These notes report only estimates from a machine-learned model of what the named methods would give, not calculations or measurements. Some random noise has been added.

Surrogate r2SCAN predicts the relaxed work of separation (impurity left on the energetically preferred surface) for Ti(0001) deposited over Cl at a dose of 6.4e14 cm^-2 on VSi-terminated V3Si(001) (remark: not checked against measurements) to be 0.9 J/m2.
Checked the surrogate HSE06 full dissociation energy (cost of separating the cluster into a vacancy and individual dopants, all neutral) for a vacancy decorated with four C on adjacent substitutional sites in diamond-cubic Ge and got about 0.72 eV.
For an extra Au atom between lattice sites trapped by the dopant-decorated vacancy SeV in Ge, the incremental binding energy (separate cluster and interstitial minus the combined complex, all neutral) expected from surrogate HSE06 is about 4.2 eV.
Q: What is the surrogate HSE06 binding energy (positive if they attract) (between neutral defects) for Sr_Si–Y_Si in diamond cubic Si? A: about 2.42 eV.
Going by surrogate HSE06, the binding energy (positive = bound) for neutral pair from neutral constituents for a calcium–platinum defect pair (Ca_Ge–Ptᵢ) in zinc-blende SiGe (alloy in an ordered configuration) should be 3.0 eV.
Question: For CuPd(110) bonded to WO2(100) with 5.4 atoms/nm² of Zr in between (remark: this method has passed no lab check, and failed one on pairs that react), what is the work of separation in surrogate r2SCAN+rVV10? Answer: 3.06 J/m2.
Within surrogate HSE06, the total neutral-cluster binding energy for a vacancy whose nearest neighbours include one Be and two Mg in Si comes to 5.4 eV.
Applied to Re_Ge–Ru_Ge in diamond-cubic Ge, surrogate HSE06 gives the association energy for neutral defects (> 0 is attractive) as 1.0 eV.
What does surrogate HSE06 give for the association energy for neutral pair from neutral constituents (energy cost of separating the pair) of the Fe_i–W_i complex in Ga1 N1? about 2.3 eV.
Surrogate r2SCAN puts the dopant segregation energy (positive if the dopant prefers the semiconductor interior to every interface site) for a single F interstitial at the interface between PdGe and Si(001) (remark: an idealized interface) at -1.00 eV.
